Machine-learning estimates, not calculations

According to estimated hybrid DFT (HSE06), the B-Sn pair (B_{Zr}–Sn_{Zr}) in monoclinic zirconia has an E_bind (neutral defects, positive means attraction) of 0.28 eV. According to ML-hybrid DFT (HSE06), the Cr-F pair (Cr_{i}–F_{i}) in 4H-silicon carbide (P63mc, #186) has an E_bind (Cr_{i}•• + F_{i}• → (Cr_{i}-F_{i})•••, positive means attraction) of 0.07 eV. At the ML-predicted hybrid DFT (HSE06) level, the As-Mn pair (As_{N}–Mn_{Al}) in wurtzite aluminum nitride (P63mc, #186) shows an E_bind (As_{N}× + Mn_{Al}• → (As_{N}-Mn_{Al})•, positive means attraction) of 1.36 eV. According to ML-predicted hybrid DFT (HSE06), the H-Li pair (H_{i}–Li_{i}) in o-hafnium oxide (Pca21, #29) has an E_bind (neutral defects, positive means attraction) of 3.38 eV. According to ML-predicted hybrid DFT (HSE06), the Fe-Ni pair (Fe_{Al}–Ni_{i}) in corundum (alumina) has an E_bind (Fe_{Al}′ + Ni_{i}× → (Fe_{Al}-Ni_{i})′, positive means attraction) of 0.87 eV. According to ML-hybrid DFT (HSE06), C on Ga's site next to W on Ga's site in wurtzite GaN (P63mc) has an E_bind (C_{Ga}• + W_{Ga}× + e⁻ → (C_{Ga}-W_{Ga})×, positive means attraction) of 1.04 eV. At the estimated hybrid DFT (HSE06) level, the Pd-Na pair (Pd_{Si}–Na_{i}) in diamond cubic silicon (Fd-3m, #227) shows an E_bind (n-type limit, EF = Ec, positive means attraction) of 0.78 eV. According to estimated hybrid DFT (HSE06), the Ba-vacancy pair (Ba_{Si}–V_{Si}) in alpha-quartz silica has an E_bind (Ba_{Si}• + V_{Si}× → (Ba_{Si}-V_{Si})•, positive means attraction) of 4.91 eV. At the ML-hybrid DFT (HSE06) level, Sb on Hf's site next to interstitial Co in HfZrO4 (Pc) (an ordered alloy) shows an E_bind (Sb_{Hf}• + Co_{i}••• → (Sb_{Hf}-Co_{i})••••, positive means attraction) of -0.3 eV. According to surrogate hybrid DFT (HSE06), the Co-H pair (Co_{i}–H_{i}) in diamond-cubic germanium has an E_bind (p-type limit, EF = Ev, positive means attraction) of 0.08 eV. At the surrogate hybrid DFT (HSE06) level, Y on Ga's site next to Zr on Ga's site in beta-Ga2O3 (C2/m) shows an E_bind (Y_{Ga}× + Zr_{Ga}• → (Y_{Ga}-Zr_{Ga})•, positive means attraction) of 0.07 eV. According to ML-hybrid DFT (HSE06), the Si-In pair (Si_{O}–In_{i}) in c-indium oxide has an E_bind (Fermi level at the host's own trapped hole's level, positive means attraction) of -4.62 eV. At the ML-hybrid DFT (HSE06) level, the S-Be pair (S_{C}–Be_{i}) in C (carbon) (Fd-3m, #227) shows an E_bind (S_{C}•• + Be_{i}• → (S_{C}-Be_{i})•••, positive means attraction) of -2.27 eV.